Estimates, from a fitted model

ML-estimated forbidden gap [electron volts]
CdHgS2 = 1.60
SrY2GeCu2S7 = 2.34
Na6B12As2Cl2O23 = 5.46
Mg0.2Cu1.8O (Pn-3m, no. 224) = 2.27
Cs3NdAs2S8 = 2.39
MnZnAg2GeSe5 = 1.75
LiAg3TiAs4 (P-43m, no. 215) = 0.90
Dy0.94Yb0.06FeO3 = 2.07
Bi4CdTe7 = 0.26
IrS3 = 1.72
Na2Cd(SiSe3)2 = 2.69
BaSrMnO3 = 2.60
LuSbO4 = 4.20
Ge2Bi2Te2O3 = 0.67
Sb2Se2.76S0.24 = 1.16
Sr6Sc2C9N18 = 3.82